Approximate values from a learned model for possibly hypothetical materials

With ML-r²SCAN+rVV10, we obtain for amorphous Si–Sn–In–Mg–O (10.4 at.% Si, 10.1 at.% Sn, 9.7 at.% In, 7.1 at.% Mg and 62.7 at.% O) (remark: a learned potential made the glass) a material density of 4.97 g/cm³. With ML-HSE06, we obtain for CoMnSe3 in P1 a predicted band gap of 0.00 eV. Calculations on Re (0001) on top of tetragonal zirconia-structured HfO2 (001) with ML-r²SCAN+rVV10 with HSE06 band edges yield an electron barrier height of 2.01 eV. Calculations on amorphous GaGeAs (atomic ratio Ga:Ge:As = 55:12:33) with ML-r²SCAN+D3 (remark: a learned potential made the glass) yield a predicted band gap (tail states excluded) of 1.60 eV. Calculations on Dy on Ag's site in RbAg3S2 in C2/m with ML-r²SCAN with HSE06 band edges (remark: further charges may be stable; 4f levels left out) yield a (+/0) level relative to the valence band maximum of 1.12 eV. With ML-r2SCAN, we obtain for the (21-30) surface plane of Ce3N4 in P6_3/m an ionisation energy of 3.74 eV. With ML-r²SCAN with HSE06's shift, we obtain for amorphous Bi–B–O–N (36 at.% Bi, 10.7 at.% B, 19.7 at.% O and 33.6 at.% N) (remark: a learned potential made the glass; this method failed a lab check) a predicted optical band gap (Tauc) of 2.02 eV. Calculations on AcLaBa3O6 in R-3c with ML-r2SCAN yield a valence-band hole effective mass of 2.72 mₑ. With ML-r²SCAN+U, we obtain for Ga4CoY5O15 in P1 a G-modulus of 87 GPa. With ML-r²SCAN+rVV10, we obtain for Cu24TeSe7S7O in Cmm2 a predicted band gap of 0.00 eV. With ML-r²SCAN with HSE06's shift, we obtain for amorphous SiTeS (atomic ratio Si:Te:S = 34:45:21) (remark: a learned potential made the glass; this method failed a lab check) a predicted optical band gap (Tauc) of 1.42 eV. Calculations on Ti3SrRa2O9 in I-42m with ML-DD-r²SCANH with spin-orbit coupling yield a predicted band gap of 3.71 eV. With ML-r2SCAN, we obtain for the (001) surface of Ca2MgO2 in Immm a vacuum work function of 2.72 eV. Calculations on the (210) surface plane of PdMnSi in Pnma with ML-r2SCAN yield a vacuum work function of 4.68 eV. With ML-r2SCAN, we obtain for amorphous Y–La–Ta–O (21.2 at.% Y, 16.1 at.% La, 2 at.% Ta and 60.8 at.% O) (remark: a learned potential made the glass) a predicted energy gap including band tails of 3.86 eV. With ML-r2SCAN, we obtain for MnNiNb in Amm2 an unscreened plasma frequency of 1.79 eV.